Machine-learning estimates for real and hypothetical materials (not simulated directly):

ML-HSE06 run on trigonal AlGa₂F₉ (P321) finished: estimated bandgap energy = 8.39 eV
ML-r²SCAN+rVV10 run on SnNb₂O₆(100) (C2/c)/Ti₃AlC₂(0001) (P6₃/mmc) stack, fit 2 (remark: this method failed a lab check) finished: work of separation per unit area = 2.89 J/m^2